Rough figures, taken from calculations and perturbed at random.

The approximate r2SCAN+rVV10 value of the work of separation for a rock-salt TbN(100)/orthorhombic SrGd$_{2}$O$_{4}$(001) junction is 2.04 J/m².
In this work, the work of separation for SnO2-terminated cubic perovskite-structured BaSnO$_{3}$(001) covered by In(101) (remark: this method failed a lab check: a work of adhesion's change between two substrates) at the approximate r2SCAN+rVV10 level is 1.41 J/m².
In the case of a monoclinic Nb$_{2}$O$_{5}$(100)/cubic BAs(110) junction, the work of separation from approximate r2SCAN+rVV10 is about 1.86 J/m².
Going by approximate r2SCAN+rVV10, the work of separation for Ag(001) on Li2O(111) (antifluorite structure) (remark: this method failed a lab check: a work of adhesion's change between two substrates) should be about 0.29 J/m².
The approximate r2SCAN+rVV10 data give the work of separation for a SiO$_{2}$(001) [I$\bar{4}$2d]/cubic Cu$_{3}$NbSe$_{4}$(100) junction as about 0.72 J/m².
